CeMnPuO6 in P-1 / ML-r2SCAN+U / bulk modulus: 136 GPa
CaScSiTeAuO4 in P-1 / ML-r²SCAN / bulk modulus: 72 GPa
Hf2CN in R-3m / ML-r²SCAN / bulk modulus: 265 GPa
SrLi2MgF6 in P21/c / ML-r²SCAN / bulk modulus: 65 GPa